The numbers that follow are not calculations or measurements: all are machine-learned estimates of what the specified method would give. Some random noise has been added.

As for a single fluorine interstitial at the plane of contact between Y₂In and Si(111) (remark: an idealized interface), the minimum segregation energy (interface minus semiconductor interior, at the most favourable site) with estimated r2SCAN comes out at about -4.8 eV.
If estimated r2SCAN is used for the indium-on-Si substitution at the interface of SiGe(100) with an overlayer of Y (hcp) (remark: an idealized interface), the resulting segregation energy (dopant energy at the best interface site minus that inside the semiconductor) is -1.3 eV.
At the estimated r2SCAN level, the minimum segregation energy (interface minus semiconductor interior, at the most favourable site) for Ni₃Sn₄ on Ge(110) with an extra platinum atom between lattice sites at the interface (remark: an idealized interface) is -2.0 eV.
Within the estimated r2SCAN approximation, the bulk-to-interface transfer energy (dopant energy at the best interface site minus that in the semiconductor) for an interstitial lithium atom where Hf₃Si₂ meets Si(100) (remark: an idealized interface) takes the value -0.24 eV.
Method: estimated r2SCAN; property: segregation energy (best interface site versus semiconductor bulk, negative values favour pile-up); structure: the Mo_i defect at the boundary between Si(111) and a film of PtGe (remark: an idealized interface); value: -1.8 eV.
Estimated r2SCAN predicts the best-site segregation energy for one tantalum atom in an interstitial position at the junction of HfGe and Si(110) (remark: an idealized interface) to be about -2.9 eV.
What does estimated r2SCAN give for the energy of segregation (dopant at the optimal interface site minus dopant in the semiconductor) of one ruthenium atom in an interstitial position at the interface of a-Ta₀.₆Si₀.₄O₂.₃ on Si(100) (remark: an idealized interface; a learned potential made the glass)? -0.6 eV.
The segregation energy (dopant energy at the best interface site minus that inside the semiconductor) that estimated r2SCAN assigns to indium substituting for Si in the interfacial region of RhGe/Si(100) (remark: an idealized interface) is about -1.19 eV.
Turning to substitutional phosphorus sitting between the Ti₂N (relaxed from COD 1100031) film and the Ge(100) surface (remark: an idealized interface), the estimated r2SCAN interfacial segregation energy (energy at the preferred interface site, taking the semiconductor interior as zero) amounts to -1.57 eV.
Using estimated r2SCAN, we find that the dopant segregation energy (best interface site relative to the semiconductor interior, negative if the interface is preferred) for tellurium at a site normally held by Ge where ZrSi (FeB type) meets Ge(100) (remark: an idealized interface) is -2.4 eV.
Q: What is the estimated r2SCAN dopant segregation energy (best interface site relative to the semiconductor interior, negative if the interface is preferred) for an extra cobalt atom between lattice sites at the interface between YGe (CrB type) and Si(111) (remark: an idealized interface)? A: -1.65 eV.
Going by estimated r2SCAN, the segregation energy (best interface site versus semiconductor bulk, negative values favour pile-up) for titanium at an interstitial site at the buried interface of a-TiO₂-covered Si(100) (remark: an idealized interface; a learned potential made the glass) should be about -1.81 eV.
Our estimated r2SCAN estimate of the dopant segregation energy (positive if the dopant prefers the semiconductor interior to every interface site) for the Nb_i defect at the a-Al₂Mg₂O₅/Si(100) interface (remark: an idealized interface; a learned potential made the glass) is about -0.2 eV.
In the estimated r2SCAN description of zinc occupying one Si site at the interface of Si(111) with an overlayer of ErAu (remark: an idealized interface), the interfacial segregation energy (energy at the preferred interface site, taking the semiconductor interior as zero) is -1.65 eV.
